Output of a DFT surrogate (not simulated directly).

- Cs2KLi9H24N12 in I-4: ML-r²SCAN electron polaron binding energy 145 meV
- Ca3HgSi5O14 in P321: ML-r²SCAN electron polaron binding energy 188 meV
- Al24In8Sb4As7P21 in F-43m: ML-r²SCAN electron polaron binding energy 14 meV
- AgTb5Se8 in F-43m: ML-r²SCAN electron polaron binding energy 37 meV
- Mg2Sc3Cr3O13 in P3m1: ML-r²SCAN electron polaron binding energy 172 meV
- Ba3Sr20Te25Pb2 in P2_1/c: ML-r²SCAN electron polaron binding energy 40 meV
- BiGaAl2O6 in C2/c: ML-r²SCAN+rVV10 and r²SCAN electron polaron binding energy 176 meV
- Ba2AuP in Fm-3m: ML-r²SCAN electron polaron binding energy 9 meV